Surrogate-model predictions

[estimated r²SCAN+rVV10] Fm-3m Ar(100) covered by I4/mmm In(001) (remark: this method failed a lab check: work of separation): work per unit area to separate the interface into two free surfaces = 0.13 J/m^2
[estimated r²SCAN+rVV10] P2_13 RhSi(100) covered by P6_3/mmc Ti(10-10): work per unit area to separate the interface into two free surfaces = 4.03 J/m^2
[estimated r²SCAN+rVV10] I4/mcm Mo2B(101) covered by I4/mmm TiAl3(112): work per unit area to separate the interface into two free surfaces = 3.9 J/m^2
[estimated r²SCAN+rVV10] P6/mmm SrPd5(10-10) covered by I4/mcm Mo2B(101): work per unit area to separate the interface into two free surfaces = 4.24 J/m^2
[estimated r²SCAN+rVV10] CuPd(110) on NiSi(111) (MnP structure) (remark: this method has passed no lab check, and failed one on pairs that react): reversible work per unit area to separate the interface into two free surfaces = 3.54 J/m^2
[estimated r²SCAN+rVV10] I4_1/amd TiO2(101) covered by Cmcm LaRh(111) (remark: this method failed a lab check: work of separation): work per unit area to separate the interface into two free surfaces = 1.57 J/m^2
[estimated r²SCAN+rVV10] Pnma Ca2Ge(100) covered by Im-3m V(100) (remark: this method failed a lab check: work of separation): work per unit area to separate the interface into two free surfaces = 1.58 J/m^2
[estimated r²SCAN+rVV10] P3_221 SiO2(01-11) covered by F-43m TiNiSn(110): work per unit area to separate the interface into two free surfaces = 2.02 J/m^2
[estimated r²SCAN+rVV10] Al(001) on B-ended ScB2(11−21) (aluminium diboride structure) (remark: this method has passed no lab check, and failed one on pairs that react): reversible work per unit area to separate the interface into two free surfaces = 2.95 J/m^2
[estimated r²SCAN+rVV10] La(001) on LaPO4(010) (monazite structure) (remark: this method failed a lab check: a work of adhesion's change between two substrates): reversible work per unit area to separate the interface into two free surfaces = 0.82 J/m^2
[estimated r²SCAN+rVV10] Ni(111)/NaTaO3(001) (orthorhombic perovskite structure) (remark: this method failed a lab check: a work of adhesion's change between two substrates): reversible work per unit area to separate the interface into two free surfaces = 1.24 J/m^2
[estimated r²SCAN+rVV10] Fm-3m Rh(100) covered by P4/mmm BaNb4O6(100): work per unit area to separate the interface into two free surfaces = 4.09 J/m^2
[estimated r²SCAN+rVV10] I-4 Ti3Ge(101) covered by C2/m NbSb2(001): work per unit area to separate the interface into two free surfaces = 3.35 J/m^2
[estimated r²SCAN+rVV10] R-3m Y2C(0001) covered by Fm-3m Th(111): work per unit area to separate the interface into two free surfaces = 1.88 J/m^2
[estimated r²SCAN+rVV10] Immm CsO(011) on Fm-3m RbI(100): work per unit area to separate the interface into two free surfaces = 0.18 J/m^2
[estimated r²SCAN+rVV10] Fm-3m Rb2S(111) covered by Pm-3m LaMg(111) (remark: this method failed a lab check: work of separation): work per unit area to separate the interface into two free surfaces = 0.82 J/m^2
[estimated r²SCAN+rVV10] R-3m KPrS2(0001) covered by Pnma Pt3Ge2(001) (remark: this method failed a lab check: work of separation): work per unit area to separate the interface into two free surfaces = 0.53 J/m^2
[estimated r²SCAN+rVV10] R3m ZrCl2(0001) covered by Pnma GeS(100): work per unit area to separate the interface into two free surfaces = 0.24 J/m^2
[estimated r²SCAN+rVV10] I-42d MgGeP2(110) covered by R-3m YOF(0001): work per unit area to separate the interface into two free surfaces = 0.42 J/m^2
[estimated r²SCAN+rVV10] P6_3/mmc Er(0001) covered by Pnma Ir2Si(010): work per unit area to separate the interface into two free surfaces = 4.51 J/m^2
[estimated r²SCAN+rVV10] P4/nmm BaHBr(001) on I-4 BPO4(100): work per unit area to separate the interface into two free surfaces = 0.24 J/m^2
[estimated r²SCAN+rVV10] R-3m Y2C(0001) on P6/mmm LaGa2(0001): work per unit area to separate the interface into two free surfaces = 2.63 J/m^2
[estimated r²SCAN+rVV10] Pnma LaGaO3(110) covered by R-3m Bi2GeTe4(0001): work per unit area to separate the interface into two free surfaces = 0.26 J/m^2
[estimated r²SCAN+rVV10] F-43m ScPtSb(110) covered by P4_2/nmc ZrO2(101): work per unit area to separate the interface into two free surfaces = 1.46 J/m^2